crystal, theory, remark, material density [g/cm^3]
amorphous 90.7HfO2·7.1B2O3·2.2Ta2O5, ML-r²SCAN+rVV10, a learned potential made the glass, 8.74
amorphous 44.9B2O3·55.1TeO2, ML-r²SCAN+rVV10, a learned potential made the glass, 3.87
amorphous 73.4ZnO·11.4Ta2O5·9.5In2O3·5.7Ga2O3, ML-r²SCAN+rVV10, a learned potential made the glass, 6.50
amorphous Ti72Al28 oxide, ML-r²SCAN+rVV10, a learned potential made the glass, 3.75
amorphous Se92Ba8 oxide, ML-r²SCAN+rVV10, a learned potential made the glass, 4.26
a-Al0.55Y0.21Si0.14Hf0.1O1.198N0.281, ML-r²SCAN+rVV10, a learned potential made the glass, 4.35
amorphous 59.8Al2O3·27.1Ga2O3·13.1HfO2, ML-r²SCAN+rVV10, a learned potential made the glass, 4.38
amorphous Hf84N9Ta7 oxide, ML-r²SCAN+rVV10, a learned potential made the glass, 9.02
amorphous Zr57La30Cu13 oxide, ML-r²SCAN+rVV10, a learned potential made the glass, 5.78
a-Sn19Ga4Se77, ML-r²SCAN+rVV10, a learned potential made the glass, 4.71
amorphous Pb82La18 oxide, ML-r²SCAN+rVV10, a learned potential made the glass, 7.68
amorphous La84As8Al8 oxide, ML-r²SCAN+rVV10, a learned potential made the glass, 5.97